{"formula": "Rb2BaNpTe4", "sg": "P2/m, No. 10", "case": "T = 300 K", "xc": "ML-r²SCAN", "isotopically pure lattice thermal conductivity [W/(m K)]": 1.43}
{"formula": "Si2Ag8B2S9", "sg": "P21", "case": "at 300 K", "xc": "ML-r²SCAN", "isotopically pure lattice thermal conductivity [W/(m K)]": 0.36}
{"formula": "YInS3", "sg": "Pnma, No. 62", "case": "temperature: 300", "xc": "ML-r²SCAN", "mean lattice thermal conductivity with one isotope of each element at 300 K by the Boltzmann equation in r2SCAN [W/(m K)]": 1.51}
{"formula": "RbFeF3", "sg": "Cmcm, No. 63", "case": "T = 300 K", "xc": "ML-r2SCAN+U", "isotopically pure lattice thermal conductivity [W/(m K)]": 2.05}
{"formula": "RbNa2NiO2", "sg": "I4/mmm", "case": "at 300 K", "xc": "ML-r²SCAN", "isotopically pure lattice thermal conductivity [W/(m K)]": 2.10}
{"formula": "Zn4P6O12Te", "sg": "I-43m", "case": "at 300 K", "xc": "ML-r²SCAN", "isotopically pure lattice thermal conductivity [W/(m K)]": 3.04}
{"formula": "cadmium(II) chloride (CdCl2)", "sg": "P-3m1, No. 164", "case": "T = 300 K", "xc": "ML-r2SCAN+rVV10", "isotopically pure lattice thermal conductivity [W/(m K)]": 2.85}
{"formula": "Ca3SnTe4", "sg": "R-3m", "xc": "ML-r2SCAN+rVV10", "mean lattice thermal conductivity with one isotope of each element at 300 K by the Boltzmann equation in r2SCAN [W/(m K)]": 2.01}
{"formula": "Gd2Al2Sn3Se10", "sg": "P21, No. 4", "case": "temperature: 300", "xc": "ML-r2SCAN+rVV10", "mean lattice thermal conductivity with one isotope of each element at 300 K by the Boltzmann equation in r2SCAN [W/(m K)]": 0.60}
{"formula": "Sr2Hg3As4PdI2O10", "sg": "C2/c, No. 15", "case": "T = 300 K", "xc": "ML-r2SCAN+rVV10", "isotopically pure lattice thermal conductivity [W/(m K)]": 0.83}
{"formula": "BaSrTeAs", "sg": "R3m, No. 160", "case": "T = 300 K", "xc": "ML-r2SCAN+rVV10", "isotopically pure lattice thermal conductivity [W/(m K)]": 2.43}
{"formula": "Mg6BeSi7Sb11P3", "sg": "I-42d, No. 122", "case": "temperature: 300", "xc": "ML-r²SCAN", "mean lattice thermal conductivity with one isotope of each element at 300 K by the Boltzmann equation in r2SCAN [W/(m K)]": 10.8}
{"formula": "LiBe2BO4", "sg": "P-1, No. 2", "case": "T = 300 K", "xc": "ML-r²SCAN", "isotopically pure lattice thermal conductivity [W/(m K)]": 54}
{"formula": "Cu4Ag2Ge3S9", "sg": "P-1, No. 2", "case": "T = 300 K", "xc": "ML-r2SCAN+rVV10", "isotopically pure lattice thermal conductivity [W/(m K)]": 0.85}
{"formula": "In2GeTe4", "sg": "Cmc21, No. 36", "case": "T = 300 K", "xc": "ML-r2SCAN+rVV10", "isotopically pure lattice thermal conductivity [W/(m K)]": 1.13}
{"formula": "Ba4Cd2GeTe7Se", "sg": "Cm", "xc": "ML-r²SCAN", "mean lattice thermal conductivity with one isotope of each element at 300 K by the Boltzmann equation in r2SCAN [W/(m K)]": 0.46}
{"formula": "BaCdO2", "sg": "P3121", "xc": "ML-r²SCAN", "mean lattice thermal conductivity with one isotope of each element at 300 K by the Boltzmann equation in r2SCAN [W/(m K)]": 1.87}
{"formula": "InGe3N5", "sg": "Pm, No. 6", "case": "T = 300 K", "xc": "ML-r²SCAN", "isotopically pure lattice thermal conductivity [W/(m K)]": 30.0}
{"formula": "Cs2CdGe4", "sg": "Fddd, No. 70", "xc": "ML-r²SCAN", "mean lattice thermal conductivity with one isotope of each element at 300 K by the Boltzmann equation in r2SCAN [W/(m K)]": 0.37}
{"formula": "Li5ErO4", "sg": "P2/c, No. 13", "case": "T = 300 K", "xc": "ML-r²SCAN", "isotopically pure lattice thermal conductivity [W/(m K)]": 3.5}
{"formula": "Ba2SrHf3B6O18", "sg": "P1, No. 1", "case": "temperature: 300", "xc": "ML-r²SCAN", "mean lattice thermal conductivity with one isotope of each element at 300 K by the Boltzmann equation in r2SCAN [W/(m K)]": 1.61}
{"formula": "US2(SH)2", "sg": "Cmce, No. 64", "case": "T = 300 K", "xc": "ML-r2SCAN+rVV10", "isotopically pure lattice thermal conductivity [W/(m K)]": 3.7}
{"formula": "LiLuMo2O8", "sg": "I-4, No. 82", "case": "T = 300 K", "xc": "ML-r²SCAN", "isotopically pure lattice thermal conductivity [W/(m K)]": 2.60}
{"formula": "YBiAl2S6", "sg": "Pmn21, No. 31", "case": "T = 300 K", "xc": "ML-r2SCAN+rVV10", "isotopically pure lattice thermal conductivity [W/(m K)]": 1.90}